Machine-learning estimates (not simulated directly)

1. S8Ti4U (space group C2/m, monoclinic): ML-DFT (r2SCAN) DOS(E_F) (with SOC) 0.462 per eV per atom
2. SiSn6Zn5 (space group Cmmm, orthorhombic): ML-DFT (r2SCAN) intensity reflection coefficient at 650 nm 80.0 %